At the ML-r²SCAN+rVV10 level, Cmce P(010) on P42/mnm ZnSb2O6(100) (remark: this method failed a lab check) shows a work of separation of 0.48 J m⁻².
At the ML-r²SCAN+rVV10 level, cubic CsF(100) on a trigonal TiS2(0001) substrate (remark: this method failed a lab check) shows a work of separation of 0.25 J m⁻².
At the ML-r²SCAN+rVV10 level, cubic YPt3(100) on a chalcopyrite-type ZnSnSb2(100) substrate (remark: this method failed a lab check) shows a work of separation of 2.72 J m⁻².
According to ML-r²SCAN+rVV10, γ-Ca2GeO4(100) on a tetragonal AgAuF4(112) substrate (remark: this method failed a lab check) has a work of separation of 1.05 J m⁻².
According to ML-r²SCAN+rVV10, P-3m1 ZrS2(0001) on R-3 BaSnF6(01-12) (remark: this method failed a lab check) has a work of separation of 0.24 J m⁻².
According to ML-r²SCAN+rVV10, P4/nmm LaCuOS(102) on I4/mcm RbN3(001) (remark: this method failed a lab check) has a work of separation of 0.56 J m⁻².
According to ML-r²SCAN+rVV10, monoclinic Pb2O3(10-1) on a hexagonal AlN(10-10) substrate (remark: this method failed a lab check) has a work of separation of 2.35 J m⁻².
According to ML-r²SCAN+rVV10, hexagonal AlN(10-10) on an orthorhombic CuTe(001) substrate (remark: this method failed a lab check) has a work of separation of 0.47 J m⁻².
According to ML-r²SCAN+rVV10, F-43m GaP(110) on Amm2 KNbO3(010) (remark: this method failed a lab check) has a work of separation of 1.05 J m⁻².
At the ML-r²SCAN+rVV10 level, orthorhombic HfSi2(010) on an YNi3(110) [Pm-3m] substrate (remark: this method failed a lab check) shows a work of separation of 4.64 J m⁻².
According to ML-r²SCAN+rVV10, cubic GaP(110) on a tetragonal SnO2(110) substrate, fit 3 (remark: this method failed a lab check) has a work of separation of 1.15 J m⁻².
At the ML-r²SCAN+rVV10 level, P4/nmm CuMnAs(001) on F-43m AlAs(110) (remark: this method failed a lab check) shows a work of separation of 1.86 J m⁻².
At the ML-r²SCAN+rVV10 level, Fm-3m NaCl(100) on P212121 ZnO2H2(001) (remark: this method failed a lab check) shows a work of separation of 0.62 J m⁻².
According to ML-r²SCAN+rVV10, hexagonal WN(0001) on a hexagonal Ti(0001) substrate (remark: this method failed a lab check) has a work of separation of 6.84 J m⁻².
At the ML-r²SCAN+rVV10 level, cubic TaN(100) on a β-TeO3(0001) substrate (remark: this method failed a lab check) shows a work of separation of 5.54 J m⁻².
According to ML-r²SCAN+rVV10, hexagonal CrSb(10-11) on a cubic TaN(100) substrate (remark: this method failed a lab check) has a work of separation of 2.07 J m⁻².